Surrogate-model predictions for real and hypothetical materials (not simulated directly).

| compound | theory | remark | Young's modulus E [GPa] |
|---|---|---|---|
| amorphous Si79Y21 oxide | ML-r²SCAN+rVV10 | a learned potential made the glass | 72 |
| Ge32Te33Se35 glass | ML-r²SCAN+rVV10 | a learned potential made the glass | 19.0 |
| amorphous Zr77Ni18Mo5 | ML-DFT (r2SCAN) | a learned potential made the glass; the modulus is about 15% above a fully relaxed glass's | 69 |
| amorphous Ge58Al31La11 oxide | ML-r²SCAN+rVV10 | a learned potential made the glass | 82 |
| amorphous Al65Si22Ti13 oxide | ML-r²SCAN+rVV10 | a learned potential made the glass | 126 |
| Ga19Ge19Te62 glass | ML-r²SCAN+rVV10 | a learned potential made the glass | 25.4 |
| amorphous Fe78Nb11Y6Zr5 | ML-DFT (r2SCAN) | a learned potential made the glass; the modulus is about 15% above a fully relaxed glass's | 116 |
| amorphous W26Sb17Zn57 | ML-r²SCAN+rVV10 | a learned potential made the glass | 88 |
| amorphous Ge74N17H9 at 2.564 g/cm³ | ML-r²SCAN+rVV10 | a learned potential made the glass | 117 |
| Ge36As22Sb4Te38 glass | ML-r²SCAN+rVV10 | a learned potential made the glass | 29.5 |
| amorphous B51Si40P9 oxide | ML-r²SCAN+rVV10 | a learned potential made the glass | 39.4 |
| (ZnO)0.709(In2O3)0.122(MgO)0.128(Ga2O3)0.041 glass | ML-r²SCAN+rVV10 | a learned potential made the glass | 99 |
| amorphous Hf56Zr18Ti13Al13 oxide | ML-r²SCAN+rVV10 | a learned potential made the glass | 145 |
| Ta13Se74S13 glass | ML-r²SCAN+rVV10 | a learned potential made the glass | 16.3 |
| (ZnO)0.913(Ga2O3)0.087 glass | ML-r²SCAN+rVV10 | a learned potential made the glass | 89 |
| amorphous Zn48Ta21Sb17C14 oxide | ML-r²SCAN+rVV10 | a learned potential made the glass | 88 |
| (HfO2)0.45(ZrO2)0.29(SrO)0.26 glass | ML-r²SCAN+rVV10 | a learned potential made the glass | 109 |
| (GeO2)0.78(Ta2O5)0.22 glass | ML-r²SCAN+rVV10 | a learned potential made the glass | 65 |
| amorphous Ta61Zr33La6 oxide | ML-r²SCAN+rVV10 | a learned potential made the glass | 103 |
| Si60C19N21 glass (at.%, 3.050 g/cm3) | ML-r²SCAN+rVV10 | a learned potential made the glass | 248 |
| amorphous Ge35Te60Sb5 | ML-r²SCAN+rVV10 | a learned potential made the glass | 24.1 |
| (Nb2O5)0.463(MgO)0.374(Al2O3)0.163 glass | ML-r²SCAN+rVV10 | a learned potential made the glass | 93 |
| In11Ge47Sb10Se32 glass | ML-r²SCAN+rVV10 | a learned potential made the glass | 44.4 |
| Mg12Te35S53 glass | ML-r²SCAN+rVV10 | a learned potential made the glass | 22.3 |
| amorphous Si59B29Cu12 oxynitride with 12% N | ML-r²SCAN+rVV10 | a learned potential made the glass | 63 |
| amorphous P48Mg28In19Sn5 oxide | ML-r²SCAN+rVV10 | a learned potential made the glass | 77 |
| a-Bi0.39Ti0.33Zr0.18Al0.1O1.755 | ML-r²SCAN+rVV10 | a learned potential made the glass | 85 |
| amorphous Si38As20Te15Se27 | ML-r²SCAN+rVV10 | a learned potential made the glass | 25.8 |
| amorphous Hf67Zr20Ge13 oxide | ML-r²SCAN+rVV10 | a learned potential made the glass | 138 |
| Y57N22H21 glass (1.816 g/cm3) | ML-r²SCAN+rVV10 | a learned potential made the glass | 61 |
| (TeO2)0.53(ZnO)0.25(ZrO2)0.15(HfO2)0.07 glass | ML-r²SCAN+rVV10 | a learned potential made the glass | 61 |
| (Ta2O5)0.416(HfO2)0.4(Al2O3)0.184 glass | ML-r²SCAN+rVV10 | a learned potential made the glass | 112 |